crystal & symmetry & system & theory & remark & result \\
\hline
monoclinic Eu$_2$GeSe$_4$ & P2$_1$ & - & ML-r²SCAN+rVV10 & - & hole mass 19.0 m_e \\
crystalline MoMn on a-ZrO$_2$ & - & - & ML-r2SCAN meta-GGA & a learned potential made the glass & unrelaxed work of separation 3.00 J/m² \\
monoclinic Ba$_3$Au$_4$In$_7$ & C2/m & - & ML-r2SCAN meta-GGA & - & plasma frequency 3.33 eV \\
Co6RhPt & Pmma & (110) surface & ML-r2SCAN meta-GGA & - & work function 4.62 eV \\